{"formula": "Mg4NiS5", "sg": "C2/m", "xc": "ML-r²SCAN and HSE06", "static dielectric constant": 14.7}
{"formula": "rhombohedral Ca3CoDyO6", "sg": "R-3c, rhombohedral", "xc": "ML-r²SCAN+U", "static dielectric constant": 14.8}
{"formula": "MgWN2", "sg": "R3m", "xc": "ML-r2SCAN meta-GGA", "static dielectric constant": 15.2}
{"formula": "monoclinic S5SiY2", "sg": "P2_1/c, monoclinic", "xc": "ML-r²SCAN and r²SCAN+rVV10", "static dielectric constant": 14.5}
{"formula": "triclinic FeNb5O14", "sg": "P1, triclinic", "xc": "ML-r2SCAN meta-GGA", "static dielectric constant": 45.5}
{"formula": "K7Gd7Zn3Ga2Se20", "sg": "P-4", "xc": "ML-r²SCAN and r²SCAN+rVV10", "static dielectric constant": 12.5}
{"formula": "triclinic Cr3F18In2Sb3Sc", "sg": "P1, triclinic", "xc": "ML-r²SCAN+U and HSE06", "static dielectric constant": 12.4}
{"formula": "ZnSB4·2H2O", "sg": "C2/c", "xc": "ML-r²SCAN and r²SCAN+rVV10", "static dielectric constant": 4.59}